Estimates from a network trained on simulations (not calculations).

BiY3O7 (Pnma) | ML-r2SCAN | rigidity modulus: 76 GPa
(10-10) TaC surface (P6_3/mmc) | ML-r2SCAN | work function Φ: 3.9 eV
Fe8Nb7TaTe14As2 (P1), tellurium vacancy hopping, path: the easiest | ML-r²SCAN on a learned potential's paths | migration barrier: 1.6 eV
Al6C3N2 (R-3m), B(C) | ML-HSE06 (remark: further charges may be stable) | (0/1-) charge transition level above the VBM: 0.1 eV
bilayer Pd2CuTe4 | ML-r²SCAN+rVV10 (remark: this method failed a lab check) | work of adhesion: 0.62 J/m²
Ga15Sn5Ge4Au4 (P6_3/mcm) | ML-r2SCAN | rigidity modulus: 24 GPa
PuBi2Cs2S6 (C2/m) | ML-r²SCAN, with HSE06's ε∞ | static k value: 20
InHg2AgS4 (I-4) | ML-r2SCAN | high-frequency dielectric constant ε∞ (r2SCAN): 9
(101) Sn2In6Sr surface (P4/mmm) | ML-r2SCAN | surface energy σ: 0.4 J/m²
(100) Sr5P3 surface (C2/m) | an ML model of the study of adsorption in HSE06 (starting from r²SCAN's structures) | HSE06-calculated hydrogen adsorption energy ΔE_H: -1.0 eV
1L-GaTe on a TaSe2 electrode | ML-r²SCAN+rVV10 | unrelaxed W_sep: 0.3 J/m²
Mg2Pd(PO4)2 (P21/c) | ML-HSE06 | electronic contribution to the dielectric constant: 2.9